Learned estimates of DFT results.

| compound | symmetry | functional | vibrational free energy F_vib at T = 200 K [meV per atom] |
|---|---|---|---|
| Mg3Cr2O7 | Ima2, #46 | ML-r²SCAN+U | 68.9 |
| Al3Ga2Ir2Rh5 | I4/mmm, #139 | ML-r2SCAN | 18.0 |
| KIrSe2 | R-3m, #166 | ML-r2SCAN | 2.3 |
| C6H6Si4P2 | Cmc21, #36 | ML-r²SCAN+rVV10 | 157.7 |
| K4Pd(PO4)2 | P-1, #2 | ML-r²SCAN+rVV10 | 56.9 |
| GeSeS | Ima2, #46 | ML-r²SCAN+rVV10 | 8.6 |
| Zn2Sb2O7 | Fd-3m, #227 | ML-r2SCAN | 56.9 |
| Sr2GeTe2Se2 | P21/m, #11 | ML-r²SCAN+rVV10 | -17.0 |
| MnZrO3 | R-3, #148 | ML-r²SCAN+U | 49.8 |
| Zn2TeSe | R3m, #160 | ML-r²SCAN+rVV10 | -4.1 |
| Ce8Th4W3O30 | I4/m | ML-r²SCAN+U | 44.9 |
| Cd3Te2O9 | R-3c, #167 | ML-r2SCAN | 49.9 |